Estimated by a model fitted to DFT

HoS (100) [Fm-3m]/MgB₉N (0001) [R-3m] interface / estimated r2SCAN+rVV10 (remark: this method failed a lab check: work of separation) / work of separation (WoS) 1.52 J/m2
BN (110) [F-43m]/ZnSiN₂ (010) [Pna2₁] interface / estimated r2SCAN+rVV10 / work of separation (WoS) 1.13 J/m2
Dy (0001) [P6₃/mmc]/Cu₃Sn (021) [Pmmn] interface / estimated r2SCAN+rVV10 / work of separation (WoS) 2.66 J/m2
P63/mmc Cr2AlC(10-10) on C2/m TiO(20-1) / estimated r2SCAN+rVV10 / work of separation (WoS) 1.74 J/m2
MoC (11-20) [P-6m2]/SmRh (100) [Pm-3m] interface / estimated r2SCAN+rVV10 / work of separation (WoS) 4.16 J/m2
PtCoO₂ (0001) [R-3m]/ThO₂ (111) [Fm-3m] interface / estimated r2SCAN+rVV10 (remark: this method failed a lab check: work of separation) / work of separation (WoS) 2.49 J/m2
Pd₁₃Te₃ (100) [Fd-3m]/ZrRh₃ (100) [Pm-3m] interface / estimated r2SCAN+rVV10 / work of separation (WoS) 3.93 J/m2
CsPbBr₃ (010) [Pnma]/ZnSe (110) [F-43m] interface / estimated r2SCAN+rVV10 / work of separation (WoS) 0.42 J/m2
P21/c Sr2B2O5(001) on R-3c LaAlO3(01-12) / estimated r2SCAN+rVV10 / work of separation (WoS) 1.5 J/m2
Pnnm PtO2(100) on Fm-3m Rb2Se(110) / estimated r2SCAN+rVV10 / work of separation (WoS) 1.18 J/m2
IrGe₄ (0001) [P3₁21]/InN (0001)A [P6₃mc] interface / estimated r2SCAN+rVV10 (remark: this method failed a lab check: work of separation) / work of separation (WoS) 2.76 J/m2
Pt₂B (10-10) [P6₃/mmc]/Co (110) [Fm-3m] interface / estimated r2SCAN+rVV10 / work of separation (WoS) 4.07 J/m2
Pmmn Ag3Sn(100) on Immm Rb2PtS2(001) / estimated r2SCAN+rVV10 (remark: this method failed a lab check: work of separation) / work of separation (WoS) 0.41 J/m2
Pm-3m Ba3SnO(100) on P-3m1 CaMg2Sb2(0001) / estimated r2SCAN+rVV10 (remark: this method failed a lab check: work of separation) / work of separation (WoS) 1.14 J/m2
Pb₂O₃ (10-1) [P2₁/c]/InGaO₃ (0001) [P6₃/mmc] interface / estimated r2SCAN+rVV10 / work of separation (WoS) 1.21 J/m2
PtSe₂ (0001) [P-3m1]/BaHBr (001) [P4/nmm] interface / estimated r2SCAN+rVV10 (remark: this method failed a lab check: work of separation) / work of separation (WoS) 0.29 J/m2
K₂SO₄ (100) [Pnma]/ZnGeN₂ (010) [Pna2₁] interface / estimated r2SCAN+rVV10 / work of separation (WoS) 0.56 J/m2
YPd₃ (100) [Pm-3m]/Ba₂Nb₅O₉ (001) [P4/mmm] interface / estimated r2SCAN+rVV10 / work of separation (WoS) 2.5 J/m2
TaB₂ (0001) [P6/mmm]/ThNi₂ (0001) [P6/mmm] interface / estimated r2SCAN+rVV10 / work of separation (WoS) 5.21 J/m2
ScAlN₂ (010) [Pmc2₁] [wurtzite (10-10)]/LaYO₃ (100) [Pnma] interface / estimated r2SCAN+rVV10 / work of separation (WoS) 1.84 J/m2
Li (110)/MgF₂ (100) / estimated r2SCAN+rVV10 (remark: this method failed a lab check: a work of adhesion's change between two substrates) / interfacial cleavage energy 0.6 J/m2
Au (100) [Fm-3m]/MoP (10-11) [P-6m2] interface / estimated r2SCAN+rVV10 / work of separation (WoS) 2.71 J/m2
P63/mmc Ta2GaC(0001) on Fd-3m SrPd2(111) / estimated r2SCAN+rVV10 / work of separation (WoS) 2.79 J/m2
In (101) [I4/mmm]/GaSb (111)A [F-43m] interface / estimated r2SCAN+rVV10 (remark: this method failed a lab check: work of separation) / work of separation (WoS) 1.02 J/m2